Estimates, from a fitted model

# ML-estimated band gap [electron volts]; ML-estimated mean atomic volume [Å³]
AgGaS1.95Te0.05: 2.6 21.5
KLaSiS4: 3.9 25.5
Tb3FeSe6: 0.77 24.1
K6ZnSe4: 2.8 32.2
Dy3TlS6: 1.9 24.2
LaSBr: 3.7 28.2
MgTi1.8Hf0.2As2O10: 3.2 12.20
NaFe(SO4)2: 2.6 12.43